Surrogate-model predictions for known or invented materials (not first-principles results):

ML-DFT-r2SCAN run on Au2Ag3Zn9Ta13 (space group P-62m, No. 189) finished: 33 component of the elastic stiffness tensor in Voigt notation = 269 GPa
ML-r²SCAN+rVV10 run on Mg2LiNaF6 (space group C2/m, No. 12) finished: mean atomic volume = 10.9 A^3/atom
ML-r²SCAN+rVV10 run on ThNiCsSe3 (space group P-1, No. 2) finished: maximum phonon frequency = 237 1/cm
ML-DFT-r2SCAN run on Li2SiP2 (space group Cmmm, No. 65) finished: estimated direct-gap volume deformation potential aV = 1.52 eV
ML-DFT-r2SCAN run on Mg3RuCa2Ge4 (space group P-4m2, No. 115) finished: ε″ (interband, 1 eV) = 22.6
ML-r²SCAN+rVV10 run on YSc3Rb4O8 (space group R-3m, No. 166), at T = 300 K finished: lattice contribution to the thermal conductivity with 100 nm grains = 3.84 W/(m·K)
ML-DFT-r2SCAN run on CrW2LaO9 (space group C2/c, No. 15) finished: K = 81 GPa
ML-DFT-r2SCAN run on GaRhNiTa (space group I-4m2, No. 119) finished: μ0M = 0.188 T
ML-DFT-r2SCAN run on Ga4RhFeZr2 (space group Amm2, No. 38) finished: smallest intraband plasma frequency = 2.05 eV
ML-DFT-r2SCAN run on AuAg5Sn (space group P4/mmm) (remark: probably metallic, and in good metals electrons carry most of the heat) finished: minimum phonon thermal conductivity = 0.485 W/(m·K)
ML-r²SCAN+rVV10 run on Ag3Sb12Pd2Au6 (space group P-4m2, No. 115) finished: first (lowest) plasmon energy = 13.9 eV
ML-DFT-r2SCAN run on Sn2GaBa2 (space group C2/m, No. 12) finished: heat of formation with spin-orbit effects included = -0.69 eV atom⁻¹